{"compound": "Sr3PtB4", "space_group": "Immm", "method": "ML-DFT (r2SCAN)", "resistivity times mean free path [×10⁻¹⁶ Ω m²]": 29.1}
{"compound": "MgSc3ZnCu3Te8", "space_group": "P21/c", "system": "B on Sc's site", "method": "ML-r²SCAN with HSE06 band edges", "remark": "further charges may be stable", "transition level below conduction band (0/-1) [eV]": 0.48}